Neural-network predictions for materials that may not exist (not simulated directly):

InSnScBr₆ [P312, no. 149] / ML-HSE06 / estimated VBM–CBM gap: 3.03 eV
Ag₂HfTe₃ [C2/m, no. 12] / ML-HSE06 / estimated VBM–CBM gap: 1.07 eV
KBe₂ScF₈ [C2/m, no. 12] / ML-GW (G0W0 from r2SCAN) / estimated VBM–CBM gap: 11.26 eV
TlCl (thallium chloride) [Aem2, no. 39] / ML-G0W0 with spin-orbit coupling / estimated VBM–CBM gap: 3.47 eV
FeRh₈Cu₂ [C2/m, no. 12] / ML-HSE06 / estimated VBM–CBM gap: 0.00 eV
Co₂TeBr₂ [I4̄m2, no. 119] / ML-HSE06 / estimated VBM–CBM gap: 2.27 eV
KTi2O2N [P63/mmc] / ML-HSE06 / estimated VBM–CBM gap: 0.06 eV
Zn₈Sb₃AsBr₃Cl [I4̄2d, no. 122] / ML-HSE06 / estimated VBM–CBM gap: 1.71 eV
K₂LiAs₃O₉ [Pn3̄, no. 201] / ML-HSE06 / estimated VBM–CBM gap: 4.76 eV
Bi2HgGeTe2N2 [C2] / ML-HSE06+D3 / estimated VBM–CBM gap: 0.29 eV
BeGa₇Al₇PbAs₁₆ [C2, no. 5] / ML-HSE06 / estimated VBM–CBM gap: 1.28 eV
SrZrP₂ [I4̄2d, no. 122] / ML-HSE06 / estimated VBM–CBM gap: 1.54 eV
NaPdSe₄ [P2/c, no. 13] / ML-HSE06 / estimated VBM–CBM gap: 0.93 eV
Mg₃(VO₄)₂ [Pban, no. 50] / ML-HSEsol / estimated VBM–CBM gap: 5.10 eV
CaYAsSe [R3m, no. 160] / ML-HSE06 / estimated VBM–CBM gap: 1.07 eV
Al₂Bi₃Sb₃Se₆O₆ [P2₁, no. 4] / ML-G0W0 with spin-orbit coupling / estimated VBM–CBM gap: 1.68 eV